Machine-learning estimates, not calculations

Formula	Method	Remark	Work of separation [J/m²]
MgB-ended aluminium diboride-type MgB2(10−14)/Au(111) interface	ML-r2SCAN+rVV10	this method has passed no lab check, and failed one on pairs that react	2.4
SiO2(100) (rutile type)/Na(110) interface	ML-r2SCAN+rVV10	this method failed a lab check: a work of adhesion's change between two substrates	0.73